Rough figures, taken from calculations and perturbed at random.

For a Ti substitutional on Hf paired with a C substitutional on O (Ti_Hf–C_O) in ferroelectric orthorhombic HfO2, the minimum energy found with respect to the nearest pair for charge -2 and defect–defect distance 4.07 Å expected from approximate r2SCAN is 0.8 eV.
The approximate r2SCAN result for the (3−/2−) defect level above the top of the valence band of a Ge vacancy paired with an As substitutional on Ge (V_Ge–As_Ge) in tetragonal GeO2 (remark: As_Ge–v_Ge can rearrange into a lower defect) is about 1.2 eV.
Result for a film of cubic gallium arsenide (110) on tetragonal boron arsenate (100), approximate r²SCAN+rVV10 level, ideal work of separation: about 0.20 J/m2.
Entry for a C vacancy paired with an As substitutional on Si (V_C–As_Si) in 4H-SiC: approximate HSE06 binding energy E_b for neutral defects (energy cost of separating the pair) = 2.87 eV.
Question: For Si_Al, Si_Ga or Si_In at the In0.5Al0.5As/In0.5Ga0.5As(001) interface (impurity sheet density 1.44×10¹⁴ cm⁻²), what is the substitutional impurity energy on the indium site in the bulk region of In0.5Ga0.5As, referenced to the principal interface site in approximate r2SCAN? Answer: about 0.03 eV.
Approximate HSE06 predicts the three-dimensional migration energy for interstitial Mn (Mn_i) diffusion in strontium titanium oxide SrTiO3 (I4/mcm, no. 140, tetragonal, charge state +3, unpaired electrons: 4) to be about 1.4 eV.
The segregation energy relative to bulk silicon that approximate HSE06 assigns to Te_Si at the GaP/Si(001) heterointerface (impurity sheet density 1.69×10¹⁴ cm⁻²) is about -0.26 eV.
The approximate HSE06 with spin–orbit coupling ΔE_v (Ge relative to Si) for the interface of germanium with silicon, coherently strained to (001)-oriented Si0.21875Ge0.78125 is about 0.4 eV.
For a Sn substitutional on Ga paired with an Al substitutional on Ga (Sn_Ga–Al_Ga) in indium gallium zinc oxide InGaZnO4 (P2/m, no. 10, ordered alloy structure), the binding energy E_b for neutral defects (energy cost of separating the pair) expected from approximate HSE06 is 0.67 eV.
Entry for P21/m V2O5(001) on I4/mmm La2O2Te(101): approximate r²SCAN+rVV10 with HSE06 band edges ΔE_c (V2O5 relative to La2O2Te) = about -2.82 eV.
The short answer is that the approximate HSE06 segregation energy relative to bulk germanium for Te substituting for Ge or Si at the interface of Ge grown on Si0.25Ge0.75(001) (impurity sheet density 1.59×10¹⁴ cm⁻²) (remark: the alloy is an ordered stand-in) is about -0.04 eV.
Modelling an O vacancy paired with a F substitutional on O (V_O–F_O) in sapphire (Al2O3) with approximate r2SCAN, one finds that the minimum energy found with respect to the nearest pair for charge +3 and defect–defect distance 3.96 Å is -0.12 eV.
Property: (1+/4+) defect level above the top of the valence band; system: C on N's site next to interstitial H in wurtzite AlN (P63mc) (remark: C_N–H_i(+4) may not be converged); approximate PBE0 value: 0.97 eV.
The predicted substitutional impurity energy on the silicon site in the bulk region of Si0.25Ge0.75, referenced to the principal interface site for Zn in place of Ge or Si at the interface of Ge on Si0.25Ge0.75(001) (1.59×10¹⁴ per cm²) (remark: the alloy is an ordered stand-in), using approximate r2SCAN, is 0.1 eV.
Method: approximate HSE06; property: binding energy E_b for E_F at the CBM (energy cost of separating the pair); structure: a Na substitutional on Cu paired with a Cl substitutional on O (Na_Cu–Cl_O) in cuprite (Cu2O) (remark: Cl_O–Na_Cu(-1) has rearranged away from the named sites; the host may rearrange around Cl_O(-1)); value: 0.42 eV.
